At the ML-r2SCAN+rVV10 level, LuBr4 in C2/m shows a conduction-band effective mass of 2.06 mₑ.
At the ML-r2SCAN meta-GGA level, ZnSi2C in P63/mmc shows an electron-phonon resistivity at 300 K of 25.1 μΩ-cm.
According to ML-r2SCAN meta-GGA, Ni5Mg11 in P-3c1 has a G-modulus of 34.1 GPa.
At the ML-r2SCAN+rVV10 level, the rhenium(10$\bar{1}$0)–single-layer hafnium disulfide interface shows an unrelaxed interfacial cleavage energy of 2.18 J/m^2.
At the ML model of an optimally tuned hybrid with spin-orbit coupling level, SrBe$_{7}$Al$_{2}$Cd$_{7}$Se$_{18}$ in P1 shows a predicted E$_{gap}$ of 3.28 eV.
According to ML-r2SCAN+rVV10, glassy Al$_{0.84}$Hf$_{0.16}$O$_{1.189}$N$_{0.261}$ (remark: a learned potential made the glass) has an energy of formation from the elements of -2.93 eV per atom.
According to ML-r2SCAN meta-GGA, the silicon–niobium anti-site defect pair in Nb$_{3}$Si in I$\bar{4}$ (charge: 0) has a close anti-site pair energy of 2.56 eV.
At the ML-r2SCAN+rVV10 with HSE06 band edges level, hydrogen at an interstitial site in ScSbTe$_{3}$S in P$\bar{1}$ (under the most favorable growth conditions for the defect) (remark: further charges may be stable) shows a defect formation energy at mid-gap of 1.08 eV.